Ca3ScV2S9 [P-3m1, no. 164] | ML-DFT (r2SCAN) | elastic constant (C11) 117 GPa
Sr3La3Mg3AlZn20 [Amm2, no. 38] | ML-DFT (r2SCAN) | permittivity at 633 nm (ε1) -10.3
Ti3In [P4/mmm, no. 123] | ML-DFT (r2SCAN) | reflectance (650 nm) 55.7 %
C4H6ZnN8 [I41/a, no. 88] | ML-r2SCAN+rVV10 | electron mass (in the ab plane) 4.0 m_e
Pb5(AsO4)3F [P63/m, no. 176] | ML-DFT (r2SCAN) | electron density of states mass 1.18 m_e
Ca7Mo2PdSe2O16 [C2/c, no. 15] | ML-DFT (r2SCAN) | cohesive energy 5.31 eV/atom
Na2Ni2Al12O21 [C2/c, no. 15] | ML-r2SCAN+U | distance to the next conduction band of its spin 0.00 eV
Cu2MgSiS4 [I-42m, no. 121], 300 K | ML-DFT (r2SCAN) | heat capacity weighted anharmonic linewidth percent of frequency 2.59